At the ML-r²SCAN+rVV10 level, La2PbSe4 in I-42d shows a heat of formation of -1.87 eV atom⁻¹.
At the ML-r2SCAN level, Rh3PtMnCa2Sr2O14 in P312 shows a heat of formation of -1.88 eV atom⁻¹.